Learned estimates of DFT results for real and hypothetical materials (not simulated directly):

Compound, Space group, Theory, Remark, Result
NiIn2O4, Fd-3m, ML-evGW0, -, estimated band gap 2.49 eV
(10-11) intermetallic Hf6VRu7 surface, No. 148, ML-r2SCAN meta-GGA, -, E_vac − EF 3.75 eV
"SiO2/HfO2 (amorphous, oxide dipole layer with Sn/Ho = 75/25)", -, ML-r2SCAN meta-GGA, a learned potential made the glass; this method failed a lab check; the HfO2 is largely crystalline, change in threshold voltage -0.090 V
SrGe2In2O8, No. 11, ML-r2SCAN meta-GGA, -, modulus of elasticity in shear 37.9 GPa